Rough figures, taken from calculations and perturbed at random.

Question: For Ge(110) contacted by La2Sn5 (remark: this method failed its lab check), what is the hole injection barrier in approximate r2SCAN with HSE06 band edges? Answer: about -0.15 eV.
With the approximate r2SCAN with HSE06 band edges functional, the hole injection barrier for Zr2Rh on 6H-SiC(000-1) (remark: this method failed its lab check) works out to 1.33 eV.
In the approximate r2SCAN+rVV10 with HSE06 band edges description of a BaNb4O6(001) contact to AlInP2(100) [zincblende (110)] (remark: this method failed a lab check: a barrier's change between two metals on one substrate), the hole injection barrier is 1.1 eV.
The approximate r2SCAN with HSE06 band edges number for the hole injection barrier of β-Ga2O3(100) contacted by YGe (remark: this method failed its lab check) is about 4.8 eV.
The approximate r2SCAN with HSE06 band edges hole injection barrier for AlN(0001) contacted by Mg3La (remark: this method failed its lab check) is about 2.81 eV.
For a LaGa2(0001) contact to rhombohedral Ga2O3(0001) (remark: this method failed a lab check: a barrier's change between two metals on one substrate), the hole injection barrier at the approximate r2SCAN+rVV10 with HSE06 band edges level of theory is about 3.97 eV.
Question: For a ZrH2(101) contact to Nd2O2Te(101) (remark: this method failed a lab check: a barrier's change between two metals on one substrate; 4f levels left out), what is the hole injection barrier in approximate r2SCAN+rVV10 with HSE06 band edges? Answer: 1.43 eV.
The approximate r2SCAN with HSE06 band edges value of the hole injection barrier for Ge(111) contacted by PdSi is 0.33 eV.
The hole injection barrier obtained with approximate r2SCAN with HSE06 band edges for AlN(000-1) contacted by Sc5Pb3 (remark: this method failed its lab check) is 4.09 eV.
Based on approximate r2SCAN+rVV10 with HSE06 band edges, the hole injection barrier for I41md TaP(001) on R-3 MgPdF6(11-20) (remark: this method failed a lab check: a barrier's change between two metals on one substrate) is estimated at about 3.5 eV.
Approximate r2SCAN with hybrid band edges predicts the valence-edge offset (hole barrier) for the Sr0.6Ta0.4O1.6/Si heterojunction (remark: a learned potential made the glass; this method failed its lab check) to be 3.31 eV.
The predicted hole injection barrier for a Ti5Se4(100) contact to MgTa2O6(101) (remark: this method failed a lab check: a barrier's change between two metals on one substrate), using approximate r2SCAN+rVV10 with HSE06 band edges, is 3.83 eV.
Approximate r2SCAN with HSE06 band edges predicts the hole injection barrier for Nb3Co/ZrO2 (remark: a learned potential made the glass; doubtful) to be 4.5 eV.
Our approximate r2SCAN with HSE06 band edges estimate of the hole injection barrier for crystalline Ir3Be/Al2O3 (remark: a learned potential made the glass; doubtful) is about 3.26 eV.
The predicted hole injection barrier for AlGaAs2(001) contacted by NiGa (remark: this method failed a lab check: a barrier's change between two contacts on one III–V crystal; this method failed a lab check: a barrier's change between two nitrides or other such compounds on Si or Ge), using approximate r2SCAN with HSE06 band edges, is 0.15 eV.
Next is a Cd(10-10) contact to ZnGeP2(101) (remark: this method failed a lab check: a barrier's change between two metals on one substrate), where approximate r2SCAN+rVV10 with HSE06 band edges puts the hole injection barrier at 1.2 eV.
